## Y3CF5 (space group C2/c)
ML-r2SCAN+SOC results
r²SCAN bandgap including SOC: 2.97 eV

## ZrCo2Zn (space group C2/c)
ML-r2SCAN results
minimum plasma energy ħω_p: 1.99 eV

## BaSrAs2O7 (space group Immm)
ML-r2SCAN results
total integrated IR intensity: 6181 km/mol

## BiThCl₄F₃ (space group P1)
ML-r2SCAN+rVV10 shifted to the HSE06 gap results
ideal PCE at 0.5 μm absorber thickness (direct transitions only): 0.0 %

## Ga₃LiP₂Se₂ (space group P4̄m2)
ML-r2SCAN results
electron polaron binding energy E_p: 13 meV

## amorphous Zn₀.₉₁Zr₀.₀₉O₀.₅₂N₀.₃₈
ML-r2SCAN with HSE06's shift results
remark: a learned potential made the glass; this method failed a lab check
optical constant n at 633 nm: 2.347

## ZnCrSr₃O₇ (space group R3)
ML-r2SCAN+U shifted to the HSE06 gap results
birefringence at 589 nm: 0.135

## GaAuAl₄N₂ (space group P6̄m2)
ML-r2SCAN results
reflectance at 650 nm: 56.6 %